{"formula": "amorphous Ge16Si13Se51S20", "xc": "ML-HSE06", "remark": "a learned potential made the glass", "estimated band gap excluding tail states [eV]": 2.63}
{"formula": "melt-quenched amorphous Al0.42Si0.37Mg0.17Ti0.04O1.62", "xc": "ML-r²SCAN", "remark": "a learned potential made the glass", "estimated E_gap (incl. tail states) [eV]": 3.48}
{"formula": "melt-quenched amorphous Al0.55Si0.25Ta0.2O1.825", "xc": "ML-HSE06", "remark": "a learned potential made the glass", "estimated E_gap (incl. tail states) [eV]": 5.07}
{"formula": "melt-quenched amorphous As26S68Si6", "xc": "ML-r²SCAN+D3", "remark": "a learned potential made the glass", "estimated band gap excluding tail states [eV]": 2.28}